Estimates from a network trained on simulations for possibly hypothetical materials (not calculations):

According to ML-DFT-r2SCAN, Zn7Al3 [P4/mmm, no. 123] has a bulk modulus B_0 of 84 GPa.
At the ML-r2SCAN+rVV10 level, HfCo5P2 [R32, no. 155] shows a bulk modulus B_0 of 231 GPa.
According to ML-r2SCAN+rVV10, MgI2·8H2O [Cmce, no. 64] has a bulk modulus B_0 of 20.1 GPa.
According to ML-DFT-PBEsol, V2Cr2C3 [C2/m, no. 12] has a bulk modulus B_0 of 267 GPa.